Surrogate-model predictions

Task: estimate the ML-estimated r2SCAN result for Cr_i in charge state +2 in Al2O3 (θ-phase).
Answer: migration barrier 0.72 eV